Estimated by a model fitted to DFT

- Sn(100)/Li$_{2}$SiO$_{3}$(100): estimated r2SCAN+rVV10 (remark: this method failed a lab check: a work of adhesion's change between two substrates) interfacial work of separation 0.3 J/m2
- RbErO$_{2}$(10-14) (R-3m)/K$_{2}$SiF$_{6}$(110) (Fm-3m) interface: estimated r2SCAN+rVV10 interfacial work of separation 0.42 J/m2
- Sn(100) (I4$_{1}$/amd)/CuS$_{2}$(110) (Pa-3) interface: estimated r2SCAN+rVV10 interfacial work of separation 0.88 J/m2
- Ti$_{3}$AlC$_{2}$(0001) (P6$_{3}$/mmc)/WC(10-11) (P-6m2) interface: estimated r2SCAN+rVV10 interfacial work of separation 4.87 J/m2
- ZrSi$_{2}$(010) (Cmcm)/CuAlS$_{2}$(110) (I-42d) interface: estimated r2SCAN+rVV10 (remark: this method failed a lab check: work of separation) interfacial work of separation 1.89 J/m2
- LaPd$_{3}$(110) (Pm-3m)/LuPd(110) (Pm-3m) interface: estimated r2SCAN+rVV10 interfacial work of separation 3.39 J/m2
- Pm-3m Ba3SnO(100) on P4/mmm MnPt(001): estimated r2SCAN+rVV10 interfacial work of separation 1.92 J/m2
- P4/mmm FePt(100) on Cmm2 V2MoO8(010): estimated r2SCAN+rVV10 (remark: this method failed a lab check: work of separation) interfacial work of separation 2.7 J/m2
- ScNiSb(110) (F-43m)/Si$_{3}$Ge(112) (P-4m2) [diamond structure (110)] interface: estimated r2SCAN+rVV10 interfacial work of separation 2.14 J/m2
- R-3m NaErS2(10-14) on Pbca PdS2(001): estimated r2SCAN+rVV10 interfacial work of separation 0.48 J/m2
- ThO$_{2}$(111) (Fm-3m)/ZnS(110) (F-43m) interface: estimated r2SCAN+rVV10 interfacial work of separation 0.62 J/m2
- TiSe(10-10) (P6$_{3}$/mmc)/Pa(101) (I4/mmm) interface: estimated r2SCAN+rVV10 interfacial work of separation 2.52 J/m2